Approximate values from a learned model for known or invented materials (not first-principles results).

With ML-r2SCAN, we obtain for La5Si3 on Cd2SeTe(001) an interfacial energy of -1.85 J/m².

With ML-r2SCAN, we obtain for Ca3Ce3GaPd2 in Cmmm an estimated band gap Eg of 0.00 eV.

Calculations on amorphous Si54Ta46 oxide with an ML model of a learned potential yield a density of 4.33 g/cm³.

Calculations on amorphous germanium-arsenic-antimony-tellurium (3 at.% Ge, 19 at.% As, 35 at.% Sb and 43 at.% Te) with ML-r2SCAN+rVV10 (remark: a learned potential made the glass) yield a ΔE_form of 0.05 eV atom⁻¹.

Calculations on the (211) Lu5Ge2B surface in I4/mcm, tetragonal with ML-r2SCAN yield a WF of 3.26 eV.

With ML-r2SCAN, we obtain for ScRuSn in Pnma, orthorhombic an electron-phonon resistivity at 300 K of 63 uOhm cm.

With ML-r2SCAN+rVV10 with HSE06 band edges, we obtain for 4H silicon carbide (11-20) on top of GeAsSe(001) (Pnna), lattice match 2 a valence band discontinuity ΔEv (positive if higher in SiC) of 0.29 eV.

With ML-r2SCAN with HSE06 band edges, we obtain for the La3Se4/β-Ga2O3(001) interface (remark: this method failed a lab check) a Schottky barrier to the conduction band of -0.11 eV.

Calculations on titanium nitride (001) deposited on zinc tungstate (010) with ML-r2SCAN+rVV10 with HSE06 band edges yield a Schottky barrier to the conduction band of 0.16 eV.

Calculations on an interstitial Na atom (Na_i) in BeSiN2 in Pca2_1, orthorhombic with an ML model of the study of a defect (r2SCAN, against HSE06's band edges, with one trapped carrier's self-interaction removed) (remark: further charges may be stable) yield a formation energy of the defect with the Fermi level at mid-gap, under growth conditions that favour it of 5.78 eV.

With ML-r2SCAN with HSE06 band edges, we obtain for the RhIn/gallium nitride (0001) interface (remark: this method failed a lab check) a Schottky barrier to the conduction band of 0.83 eV.

With ML-r2SCAN, we obtain for the (120) Rb2RuO4 surface in P2_1/c, monoclinic a DFT-r2SCAN adsorption energy of atomic hydrogen of -0.99 eV.

Calculations on monolayer GaSe on PtTe with ML-r2SCAN+rVV10 with HSE06 band edges (remark: this method failed a lab check) yield a Schottky barrier to the conduction band of 1.36 eV.

Calculations on a CrNb gate electrode on a-Al2O3 with ML-r2SCAN (remark: a learned potential made the glass) yield an unrelaxed work of separation of 2.66 J/m².

Calculations on CaNiSi2O6 clinopyroxene (at 300 K) with ML-r2SCAN+U yield a lattice thermal conductivity without isotope scattering of 8.0 W m-1 K-1.

Calculations on the (010) TlCdMoF7 surface in Cmcm, orthorhombic (from the bulk band edges) with ML-r2SCAN+U yield an ionization potential (IP) of 6.24 eV.